| Formula | Space group | System | Method | Remark | E(+1/0) - E_VBM [eV] |
|---|---|---|---|---|---|
| ZnAs2 | #96 | O dopant on an As site (O_{As}) | ML-hybrid DFT (HSE06) | further charges may be stable | 0.75 |
| BaNiO2 | Cmcm | Cl on O's site | ML-hybrid DFT (HSE06) | further charges may be stable | 1.17 |
| Rb2CePuS4 | #10 | interstitial S (S_{i}) | ML-r2SCAN+rVV10 with HSE06 band edges | further charges may be stable | 0.29 |
| kesterite Ag2ZnGeSe4 | - | H interstitial (H_{i}) | ML-hybrid DFT (HSE06) | further charges may be stable | 1.23 |
| ordered Mg0.5Zn0.5S | #31 | S-on-Zn antisite defect (S_{Zn}) | ML-DD-RSH-CAM | further charges may be stable | 1.30 |
| InGa2N3 | #36 | C dopant on a N site (C_{N}) | ML-hybrid DFT (HSE06) | further charges may be stable | 0.27 |
| Ag2MgGeTe4 | #121 | Ge-on-Mg antisite defect (Ge_{Mg}) | ML-hybrid DFT (HSE06) | further charges may be stable | 0.23 |
| K3VO3S | #11 | Ba dopant on a K site (Ba_{K}) | ML-r2SCAN with HSE06 band edges | further charges may be stable | 3.40 |
| Cl3SbO3 | P-1 | Te on Sb's site | ML-hybrid DFT (HSE06) | further charges may be stable | 2.00 |
| PtS2 | #166 | N dopant on a S site (N_{S}) | ML-r2SCAN+rVV10 with HSE06 band edges | further charges may be stable | 0.15 |
| Ba2TiS4 | #62 | Nb dopant on a Ti site (Nb_{Ti}) | ML-DD-RSH-CAM | further charges may be stable | 2.65 |
| Zn2Sn2AsP3 | C2 | Sb on Sn's site | ML-hybrid DFT (HSE06) | further charges may be stable | 1.21 |
| BaHgSe2 | #26 | Tm dopant on a Hg site (Tm_{Hg}) | ML-r2SCAN+rVV10 with HSE06 band edges | further charges may be stable; 4f levels left out | 1.46 |
| AgSnO(AsO4) | #15 | H interstitial (H_{i}) | ML-hybrid DFT (HSE06) | further charges may be stable | 2.30 |
| Ba2ZrS4 | #11 | S-on-Zr antisite defect (S_{Zr}) | ML-r2SCAN+rVV10 with HSE06 band edges | further charges may be stable | 0.92 |
| PdS | #84 | H interstitial (H_{i}) | ML-hybrid DFT (HSE06) | further charges may be stable | 0.85 |